Rough figures, taken from calculations and perturbed at random.

If approximate r2SCAN is used for Ag-vacancy-assisted migration of Ag-site Ga in fcc silver (Fm-3m), the resulting vacancy formation energy is about 1.30 eV.
When Ni-vacancy-assisted migration of Ni-site Cr in fcc nickel (Fm-3m) is treated with approximate r2SCAN, the vacancy formation energy is about 1.5 eV.
For a system consisting of Ti-vacancy-assisted migration of Ti-site Si in hcp titanium (P6_3/mmc), the approximate r2SCAN vacancy formation energy is 2.53 eV.
With exchange and correlation described by approximate r2SCAN, the vacancy formation energy for Au-vacancy-assisted migration of Au-site Ni in fcc gold (Fm-3m) (remark: 2 of the search's elastic bands or relaxations gave no result, which could hide a lower path) is 0.7 eV.
